Crystal, Space group, Case, Method, Remark, Result
AgMg26Se26Cl, F-43m, -, ML-HSEsol, -, estimated E_g 2.9 eV
cobalt platinum iridium oxide (CoPtIrO6), P-31c, -, ML-r²SCAN+U, -, K_0 144 GPa
ordered In0.125Ga0.875N, Cm, Sn_In center, ML-r²SCAN with HSE06 band edges, further charges may be stable, (+/0) CTL above the VBM 2.7 eV
vanadium uranium oxide (V2UO6), P4_2/mnm, (110)-oriented surface, ML-DFT (r2SCAN), -, energy of adsorption of CO (r²SCAN meta-GGA) -0.4 eV